Within ML-r²SCAN, a-Si–Hf–Ta–O (11.7 at.% Si, 10.1 at.% Hf, 9.8 at.% Ta and 68.3 at.% O) (remark: a learned potential made the glass) is found to have an ε_s of 10.5. a-Al–Hf–P–O (22.1 at.% Al, 9.4 at.% Hf, 4.7 at.% P and 63.8 at.% O) was studied in ML-r²SCAN (remark: a learned potential made the glass), where its ε_s equals 9.9. Within ML-r²SCAN, amorphous Si44Al39Ge17 oxide (remark: a learned potential made the glass) is found to have an ε_s of 5.56. Within ML-r²SCAN, a-GaGeSe (atomic ratio Ga:Ge:Se = 18:37:45) (remark: a learned potential made the glass) is found to have an ε_s of 18.5. amorphous Te49Al42Zr9 oxide was studied in ML-r²SCAN (remark: a learned potential made the glass), where its ε_s equals 13.6. Within ML-r²SCAN, a-TiAgGeTe (atomic ratio Ti:Ag:Ge:Te = 19:11:24:46) (remark: a learned potential made the glass) is found to have an ε_s of 26.5. Within ML-r²SCAN, a-Hf–La–Bi–O (18.8 at.% Hf, 14.1 at.% La, 3.3 at.% Bi and 63.8 at.% O) (remark: a learned potential made the glass) is found to have an ε_s of 22.6. a-Sr–Mg–O–N (28.1 at.% Sr, 25.9 at.% Mg, 29.9 at.% O and 16.1 at.% N) was studied in ML-r²SCAN (remark: a learned potential made the glass), where its ε_s equals 14.5. Within ML-r²SCAN, a-Ga–In–Zr–O (22.9 at.% Ga, 13.8 at.% In, 2.8 at.% Zr and 60.6 at.% O) (remark: a learned potential made the glass) is found to have an ε_s of 14.0. Within ML-r²SCAN, a-Si–Al–Hf–O–N (14.3 at.% Si, 11.4 at.% Al, 10 at.% Hf, 61 at.% O and 3.2 at.% N) (remark: a learned potential made the glass) is found to have an ε_s of 8.7. a-SiAsTeSe (atomic ratio Si:As:Te:Se = 12:7:5:76) was studied in ML-r²SCAN (remark: a learned potential made the glass), where its ε_s equals 8.5. Within ML-r²SCAN, a-AsSbSe (atomic ratio As:Sb:Se = 13:10:77) (remark: a learned potential made the glass) is found to have an ε_s of 13.0. a-Si–Ge–Ca–O (21.6 at.% Si, 7.4 at.% Ge, 6.4 at.% Ca and 64.5 at.% O) was studied in ML-r²SCAN (remark: a learned potential made the glass), where its ε_s equals 5.98. a-Bi–Ta–Ge–O (16.1 at.% Bi, 15.4 at.% Ta, 2 at.% Ge and 66.6 at.% O) was studied in ML-r²SCAN (remark: a learned potential made the glass), where its ε_s equals 24.1. a-Si–Mg–O (30.1 at.% Si, 4.9 at.% Mg and 65 at.% O) was studied in ML-r²SCAN (remark: a learned potential made the glass), where its ε_s equals 4.51. amorphous Zn72Sn15Ga13 oxide was studied in ML-r²SCAN (remark: a learned potential made the glass), where its ε_s equals 13.3. a-Nb–Si–O (21.7 at.% Nb, 8 at.% Si and 70.3 at.% O) was studied in ML-r²SCAN (remark: a learned potential made the glass), where its ε_s equals 15.0. amorphous Al40B32Hf28 oxynitride with 25% N was studied in ML-r²SCAN (remark: a learned potential made the glass), where its ε_s equals 10.9. Within ML-r²SCAN, amorphous Sn62Ga22Zn16 oxide (remark: a learned potential made the glass) is found to have an ε_s of 14.1. a-Hf–Lu–Ga–O (23 at.% Hf, 9.9 at.% Lu, 2.5 at.% Ga and 64.6 at.% O) was studied in ML-r²SCAN (remark: a learned potential made the glass), where its ε_s equals 17.3. Within ML-r²SCAN, a-Al–Zn–Ta–O (27.7 at.% Al, 7.1 at.% Zn, 4.7 at.% Ta and 60.5 at.% O) (remark: a learned potential made the glass) is found to have an ε_s of 10.6. a-Si–Ba–Al–Y–O (23.5 at.% Si, 7 at.% Ba, 4.4 at.% Al, 1.8 at.% Y and 63.3 at.% O) was studied in ML-r²SCAN (remark: a learned potential made the glass), where its ε_s equals 7.23. Within ML-r²SCAN, a-Ta–Al–O (17.5 at.% Ta, 15.5 at.% Al and 67 at.% O) (remark: a learned potential made the glass) is found to have an ε_s of 12.6. a-Hf–Sr–O (29.1 at.% Hf, 6.4 at.% Sr and 64.5 at.% O) was studied in ML-r²SCAN (remark: a learned potential made the glass), where its ε_s equals 17.4.